{"compound": "InGaAs (In fraction 0.875)/InAsP (P fraction 0.5625) interface, (001) orientation, at the in-plane lattice constant of InP", "method": "ML-HSE06 with spin–orbit coupling", "remark": "this method failed a lab check", "conduction band lineup (InAs₀.₄₃₇₅P₀.₅₆₂₅ measured from In₀.₈₇₅Ga₀.₁₂₅As) [eV]": 0.25}
{"compound": "Rb₄CrO₅", "space_group": "I4", "method": "ML-r2SCAN", "static dielectric constant κ": 8.4}
{"compound": "melt-quenched amorphous 38.7B₂O₃·36.9La₂O₃·19.8BaO·4.5Ta₂O₅", "method": "ML-r2SCAN+rVV10", "remark": "a learned potential made the glass", "mass per unit volume [g cm⁻³]": 5.10}
{"compound": "melt-quenched amorphous V₁₆Ge₈₄", "method": "ML-r2SCAN+rVV10", "remark": "a learned potential made the glass", "ΔE_form [eV per atom]": 0.19}
{"compound": "amorphous As11Ga9S39Sb41", "method": "ML-r2SCAN+D3", "remark": "a learned potential made the glass", "estimated gap without tail states [eV]": 1.33}
{"compound": "In₄Ga₂O", "space_group": "I4/mmm", "method": "ML-PBEsol", "modulus of rigidity [GPa]": 15.1}
{"compound": "1L SnS₂/AuIn₂(111) interface", "method": "ML-r2SCAN+rVV10", "unrelaxed interfacial cleavage energy [J/m2]": 0.64}
{"compound": "strontium bromapatite (Sr₅(PO₄)₃Br)", "method": "ML-r2SCAN", "enthalpy of formation [eV per atom]": -3.15}
{"compound": "Sc₅PtZn₄", "space_group": "P4/mmm", "method": "ML-r2SCAN", "compression modulus [GPa]": 93}
{"compound": "(011)-oriented NiRhIr₂ surface", "space_group": "Pmm2", "method": "ML-r2SCAN", "work function Φ [eV]": 5.02}
{"compound": "SrSn0.25Ti0.75O3/Sr0.5Pb0.5Zr0.75Ti0.25O3 on K0.5Ag0.5TaO3(001)", "method": "an ML model of a dielectric-dependent hybrid with spin–orbit coupling", "remark": "this method failed a lab check", "conduction band lineup (Sr₀.₅Pb₀.₅Zr₀.₇₅Ti₀.₂₅O₃ measured from SrSn₀.₂₅Ti₀.₇₅O₃) [eV]": 0.67}
{"compound": "(102)-oriented MgBaZn₂Te₄ surface", "space_group": "I4̄2m", "method": "ML-r2SCAN", "ionization potential [eV]": 5.17}
{"compound": "AgSc(CO₃)₂", "space_group": "P4mm", "system": "for T = 300 K", "method": "ML-r2SCAN", "kL (no isotope scattering) [W/m·K]": 1.60}
{"compound": "melt-quenched amorphous Si₁₁As₇S₈₂", "method": "ML-r2SCAN+D3", "remark": "a learned potential made the glass", "energy of formation per atom [eV per atom]": -0.18}
{"compound": "LiPd(0001) deposited on Cs₂PbCl₆(111)", "method": "ML-r2SCAN+rVV10 with HSE06 band edges", "remark": "this method failed a lab check", "barrier height ΦBn [eV]": -0.27}
{"compound": "CaSe", "space_group": "Fm3̄m", "system": "Ca-site La", "method": "ML-HSE06", "remark": "further charges may be stable", "(+1/0) CTL above the VBM [eV]": 2.97}
{"compound": "MgSc4MoN4O4", "space_group": "Cmcm", "method": "ML-HSE06", "estimated energy band gap [eV]": 1.68}
{"compound": "CoPt₂S₄", "space_group": "Imma", "method": "ML-r2SCAN", "estimated energy band gap [eV]": 0.00}
{"compound": "C54-type TiSi₂(010) with a Co(0001) overlayer", "method": "ML-r2SCAN+rVV10", "remark": "this method failed a lab check", "separation work [J/m2]": 3.81}
{"compound": "Er₂CdS₄", "space_group": "Fd3̄m", "system": "Cdᵢ diffusion, ion charge: 2, path: the easiest", "method": "ML-HSE06 on a learned potential's paths", "migration barrier [eV]": 0.60}
{"compound": "FeGa₇O₁₂", "space_group": "P1̄", "system": "for T = 300 K", "method": "ML-r2SCAN", "kL (no isotope scattering) [W/m·K]": 13.0}
{"compound": "amorphous P5Te67Se28", "method": "ML-r2SCAN+rVV10", "remark": "a learned potential made the glass", "E-modulus [GPa]": 17.7}
{"compound": "Pnma Rb2ZnCl4(001) on Ia-3 Dy2O3(110)", "method": "ML-r2SCAN+rVV10 with HSE06 band edges", "remark": "4f levels left out", "valence band lineup (Rb₂ZnCl₄ measured from Dy₂O₃) [eV]": -1.46}
{"compound": "GaAs0.4375Sb0.5625/InAs0.0625P0.9375 on Hg0.1875Cd0.8125Se(110)", "method": "ML-HSE06 with spin–orbit coupling", "remark": "this method failed a lab check", "conduction band lineup (InAs₀.₀₆₂₅P₀.₉₃₇₅ measured from GaAs₀.₄₃₇₅Sb₀.₅₆₂₅) [eV]": -0.10}